Calculated results with some random noise added

1. diamond cubic Si, first-neighbour pair formed by Au at a site normally held by Si and Bi on the Si sublattice: approximate HSE06 binding energy, neutral complex from neutral partners 0.96 eV
2. polar orthorhombic HfO2, Ti on Hf's site next to a vacancy of O: approximate HSE06 neutral-state association energy 0.41 eV
3. α-Al2O3, C-on-Al substitution with Mg at a site normally held by Al as its nearest neighbour: approximate HSE06 (remark: C_Al–Mg_Al(-6) can rearrange into a lower defect; C_Al–Mg_Al(-6) has rearranged away from the named sites; the host may rearrange around C_Al–Mg_Al(-6); some electrons of C_Al–Mg_Al(-6) may be the host's own; C_Al–Mg_Al(-6) may not be converged; the host may rearrange around C_Al(-3)) binding energy of the pair in charge state -6 -0.33 eV